Estimates, from a fitted model

For each compound: ML-estimated band-gap energy [eV]; ML-estimated total thermal conductivity [W/(cm K)]; ML-estimated static dielectric constant; ML-estimated volume per atom [Å³ per atom]
Al0.02Ga0.98N, 3.39, 0.71, 9.6, 11.48
C0.98Ni0.02, 3.26, 2.73, 5.8, 7.83
K3ErCr3O12, 2.34, 0.0182, 7.2, 16.40
P-3m1 Hf0.98Co0.02Se2, 1.20, 0.051, 31.0, 24.8
SbH12N6S2I3, 2.43, 0.0111, 5.9, 14.74
CoSnSe, 0.27, 0.0340, 37.2, 17.96
P21/c Y(BrO3)3, 5.18, 0.0164, 8.7, 15.21
ZnCl2O8, 7.46, 0.0190, 6.1, 13.20
Fe0.6Ni0.4O2, 0.69, 0.112, 18.4, 10.18
Sr2AsBiO6, 3.26, 0.0131, 13.1, 15.87
KSbTe2, 0.50, 0.0080, 37.8, 35.5
MnCo5O6, 3.07, 0.063, 15.2, 9.99
RbCeTiS4, 1.61, 0.0084, 15.1, 26.3
HoSI, 3.57, 0.0193, 9.3, 32.5
I-43m K3NbSe4, 2.49, 0.0090, 8.5, 32.3
SnI1.5F0.5, 2.43, 0.0058, 22.5, 33.3
Rb0.98Cs0.02CdCl3, 5.21, 0.0085, 9.4, 27.3
Zn4CdSeS4, 2.97, 0.0391, 8.7, 21.3
K4Ba(SiSe3)2, 2.98, 0.0076, 8.8, 30.6
Dy0.85P0.15CrO3, 2.99, 0.0312, 16.5, 11.08
AgB0.5Y0.5SiS4, 2.96, 0.0074, 10.5, 20.3
K2Gd4Cu4O9, 2.91, 0.0202, 14.1, 15.59
Ba2Mn0.35Cd0.65TeO6, 2.80, 0.0214, 16.4, 14.49
Cs4Ge3B6O17, 5.51, 0.0261, 6.4, 14.51
Li2HgO2, 3.30, 0.0437, 7.7, 12.66
CoSbO3F2, 2.45, 0.0385, 9.2, 12.37
Li20In3Te12Cl5, 2.37, 0.0104, 10.2, 24.1
CaYF5, 10.33, 0.0329, 8.8, 12.60
CsTb9(Hg2Se9)2, 1.51, 0.0088, 16.9, 27.8
I4/mmm Na2SrTa2O7, 3.82, 0.0202, 40.7, 13.15
Cs2RbScI6, 3.01, 0.00448, 6.9, 46.8
KRbSnSe3, 2.17, 0.0070, 8.2, 34.3